Rb6BeAs2SeS6 in No. 2; ML-r²SCAN+rVV10 (remark: without LO-TO splitting); highest phonon wavenumber at q = 0 (without LO–TO splitting): 621 cm⁻¹
V2S in No. 12, (311) surface; ML-r²SCAN+D4; specific surface energy: 1.3 J m⁻²
Cs2HfBi2Sb in Fmmm; ML-r²SCAN+rVV10; predicted energy gap: 0.0 eV
GaB in No. 63, (130) surface; an ML model of the study of adsorption in HSE06 (starting from r²SCAN's structures); ΔE_ads(CO) at the HSE06 level: -0.7 eV
TlNp2N3 in P63/mmc; ML-r2SCAN; formation energy per atom: -1.1 eV atom⁻¹
KSbO3/K0.5Na0.5SbO3 on LSAT(001); an ML model of a dielectric-dependent hybrid + spin-orbit coupling (remark: this method failed a lab check); band offset VBM(KSbO3) − VBM(K0.5Na0.5SbO3): 0.3 eV
Sr5Ga6O14 in No. 14, Sc-on-Sr substitution (ScSr); an ML model of the study of a defect (r²SCAN, against HSE06's band edges) (remark: further charges may be stable); defect formation energy E_f (EF at midgap, most favorable chemical potentials): 0.4 eV
CaLa2F8 in No. 12; ML-HSE06; electronic contribution to the dielectric constant: 2.4